These calculated values have been blurred a little, so none is exact

According to approximate HSE06, Ga interstitial with charge +3 in HfZrO4 (Pc) (ordered ferroelectric) has a hopping barrier for long-range diffusion (along [1 0 0]) of 1.62 eV.